trigonal CsTi<sub>18</sub>Ga<sub>6</sub>C<sub>9</sub>O<sub>6</sub> (P-31m) was studied in ML-DFT-r2SCAN, where its Pugh ratio (K/G) equals 1.5.
Within ML-DFT-r2SCAN, KGaUO2(SbO4)2 (P-1) is found to have a ΔE to next CB of 0.1 eV.
Within ML-DFT-r2SCAN, monoclinic YNiZn (C2/m) is found to have a T<sub>vis</sub> of a 10 nm film of 27 %.
Within ML-r²SCAN+rVV10, tetragonal Sc<sub>4</sub>As<sub>2</sub>AuSeS<sub>3</sub> (I-4m2) is found to have a Pugh ratio (K/G) of 2.3.